Estimates for ideal, clean interfaces

- trichromium silicide (111)/potassium chloride (100): ML-r2SCAN+rVV10 (remark: this method failed a lab check: work of separation) work of separation W_sep 0.53 J m⁻²
- Fd-3m Si(110) on R-3m LiRhO2(0001): ML-r2SCAN+rVV10 work of separation W_sep 0.63 J m⁻²
- Pm-3m YbIn(111) on P-31c Ti6O(10-10): ML-r2SCAN+rVV10 work of separation W_sep 2.96 J m⁻²
- ditantalum nitride (0001)/CuMnAs(001): ML-r2SCAN+rVV10 work of separation W_sep 4.43 J m⁻²
- Ta(110) on HfGeO4(001) (scheelite structure): ML-r2SCAN+rVV10 (remark: this method failed a lab check: a work of adhesion's change between two substrates) work of separation W_sep 3.26 J m⁻²
- lead iodide (0001) [4H polytype]/gallium arsenide (111)B: ML-r2SCAN+rVV10 work of separation W_sep 0.21 J m⁻²
- sodium nitrate (10-11)/Ba2BiSbO6(11-20): ML-r2SCAN+rVV10 work of separation W_sep 0.45 J m⁻²
- dimolybdenum carbide (111)/rhombohedral gallium oxide (01-12): ML-r2SCAN+rVV10 (remark: this method failed a lab check: work of separation) work of separation W_sep 2.23 J m⁻²
- iridium(111)/KYS2(10-14): ML-r2SCAN+rVV10 (remark: this method failed a lab check: work of separation) work of separation W_sep 1.44 J m⁻²
- tantalum diboride (0001)/NbAu2(11-20): ML-r2SCAN+rVV10 work of separation W_sep 4.8 J m⁻²
- Pd3Sn(100)/zinc tin arsenide (110): ML-r2SCAN+rVV10 (remark: this method failed a lab check: work of separation) work of separation W_sep 2.45 J m⁻²
- Sc3InN(100)/magnesium ditelluride (100): ML-r2SCAN+rVV10 (remark: this method failed a lab check: work of separation) work of separation W_sep 2.73 J m⁻²